Machine-learning estimates, not calculations

{"compound": "Pnnm CrB4(001) on I4/mmm NbGa3(101)", "method": "ML-r2SCAN+rVV10", "work of separation [J/m²]": 3.68}
{"compound": "Pm-3n Nb3Au(110) on C2221 Y3TaO7(100)", "method": "ML-r2SCAN+rVV10", "remark": "this method failed a lab check: work of separation", "work of separation [J/m²]": 2.46}
{"compound": "Cr(110) on ZrN(001) (rock salt structure)", "method": "ML-r2SCAN+rVV10", "remark": "this method has passed no lab check, and failed one on pairs that react", "work of separation [J/m²]": 2.63}
{"compound": "Ti(0001)/Si₃N₄(0001) (α-silicon nitride type) stack", "method": "ML-r2SCAN+rVV10", "remark": "this method failed its lab check", "work of separation [J/m²]": 4.13}
{"compound": "hexagonal MgB₂(0001) on cubic GaSb(110)", "method": "ML-r2SCAN+rVV10", "remark": "this method failed a lab check: work of separation", "work of separation [J/m²]": 1.83}
{"compound": "trigonal Sb₂Te(0001) on orthorhombic BaPdS₂(110)", "method": "ML-r2SCAN+rVV10", "remark": "this method failed a lab check: work of separation", "work of separation [J/m²]": 0.32}
{"compound": "C2/m Pt3Si(10-1) on Pbam Bi2Al4O9(100)", "method": "ML-r2SCAN+rVV10", "remark": "this method failed a lab check: work of separation", "work of separation [J/m²]": 1.44}
{"compound": "rhombohedral RbTmO₂(0001) on 6H SiC(0001)B", "method": "ML-r2SCAN+rVV10", "work of separation [J/m²]": 0.8}
{"compound": "Nb(110)/scheelite-structured CaWO₄(112) stack", "method": "ML-r2SCAN+rVV10", "remark": "this method failed a lab check: a work of adhesion's change between two substrates", "work of separation [J/m²]": 1.53}
{"compound": "cubic NiSi₂(111) on orthorhombic WP₂(021)", "method": "ML-r2SCAN+rVV10", "work of separation [J/m²]": 1.53}
{"compound": "cubic LaRu₂(100) on tetragonal Zr₅Te₄(110)", "method": "ML-r2SCAN+rVV10", "work of separation [J/m²]": 1.88}
{"compound": "monoclinic TaS₃(101̄) on cubic CeO₂(111)", "method": "ML-r2SCAN+rVV10", "remark": "this method failed a lab check: work of separation", "work of separation [J/m²]": 0.35}